Estimated by a model fitted to DFT

the cubic CeO$_{2}$ (110)/orthorhombic AlInN$_{2}$ (100) [wurtzite (11-20)] interface was studied in ML-estimated r²SCAN+rVV10, where its work of separation equals 1.55 J m⁻².
Ag(001) on Ta2Si(101) (CuAl2 structure) was studied in ML-estimated r²SCAN+rVV10 (remark: this method has passed no lab check, and failed one on pairs that react), where its work of separation equals 2.49 J m⁻².
Within ML-estimated r²SCAN+rVV10, the cubic LaH$_{2}$ (110)/stannite Ag$_{2}$ZnSnS$_{4}$ (001) interface (remark: this method failed a lab check: work of separation) is found to have a work of separation of 1.48 J m⁻².
Within ML-estimated r²SCAN+rVV10, Fd-3m Bi2Ru2O7(110) on Pm-3m LaPd3(110) is found to have a work of separation of 2.4 J m⁻².
the cubic TmAu (111)/rhombohedral Y$_{2}$C (10-14) interface was studied in ML-estimated r²SCAN+rVV10, where its work of separation equals 2.04 J m⁻².
the FeB-type ZrGe (010)/hexagonal Mg (0001) interface was studied in ML-estimated r²SCAN+rVV10, where its work of separation equals 1.69 J m⁻².
Within ML-estimated r²SCAN+rVV10, TiN (001) bonded to C54-type TiSi$_{2}$ (001) (remark: this method has passed no lab check, and failed one on pairs that react) is found to have a work of separation of 1.94 J m⁻².
Within ML-estimated r²SCAN+rVV10, La (001) bonded to V-terminated V$_{3}$Si (001) (remark: this method has passed no lab check, and failed one on pairs that react) is found to have a work of separation of 2.72 J m⁻².
Within ML-estimated r²SCAN+rVV10, P4/mmm TaRu(110) on P213 FeSi(100) (remark: this method failed a lab check: work of separation) is found to have a work of separation of 4.92 J m⁻².
Fm-3m Mg2Sn(111) on R-3 In6WO12(0001) was studied in ML-estimated r²SCAN+rVV10, where its work of separation equals 1.08 J m⁻².
Within ML-estimated r²SCAN+rVV10, the tetragonal CoPt (100)/hexagonal MoC (10-11) interface is found to have a work of separation of 4.06 J m⁻².
Within ML-estimated r²SCAN+rVV10, Ce(111) on BaSO4(100) (baryte structure) (remark: this method failed a lab check: a work of adhesion's change between two substrates) is found to have a work of separation of 0.99 J m⁻².
Within ML-estimated r²SCAN+rVV10, R-3m KNdTe2(0001) on R-3m KLaTe2(0001) is found to have a work of separation of 0.91 J m⁻².
Fm-3m Au(100) on Fm-3m Rb2SnCl6(100) was studied in ML-estimated r²SCAN+rVV10 (remark: this method failed a lab check: work of separation), where its work of separation equals 0.27 J m⁻².
Within ML-estimated r²SCAN+rVV10, the rhombohedral Ni$_{3}$S$_{2}$ (21-31)/tetragonal Zr$_{9}$S$_{2}$ (101) interface is found to have a work of separation of 3.03 J m⁻².
P-4m2 Si3Ge(112) [diamond structure (110)] on Cmce BaSiN2(010) was studied in ML-estimated r²SCAN+rVV10, where its work of separation equals 0.63 J m⁻².